Formula; Symmetry; Method; Predicted VBM–CBM gap [eV]
NaTlZn3Cd3TeSe6; C2/m; ML-r2SCAN; 1.48
U4GaPt5; C2/m; ML-r2SCAN; 0.00
Sr2Mn2OS2F2; I4/mmm; ML-r2SCAN; 1.62
ordered Ba0.75Ca0.25Mg2Se0.75S2.25; P-6m2; ML-r2SCAN+rVV10; 2.47